Surrogate-model predictions

Formula, Theory, Remark, Work of separation [J/m²]
SrSn(111) (Cmcm) on NbGa₃(112) (I4/mmm), ML-predicted r2SCAN+rVV10, -, 1.57
Sr(001)–YB₂(101̄1) (aluminium diboride type) interface, ML-predicted r2SCAN+rVV10, "this method has passed no lab check, and failed one on pairs that react", 1.3
Ti₅Si₃(101̄0) (P6₃/mcm) on Ni₃S₂(213̄1) (R32), ML-predicted r2SCAN+rVV10, -, 3.34
GeSb₂Te₄(0001) (R3̄m) on SrSiO₃(101̄) (C2/c), ML-predicted r2SCAN+rVV10, -, 0.29